Approximate values from a learned model for real and hypothetical materials:

ML-r2SCAN shifted to the HSE06 gap run on Si3Te5Se in P21/c finished: theoretical maximum power conversion efficiency of a 0.5 μm thick solar cell from direct absorption = 16.4 %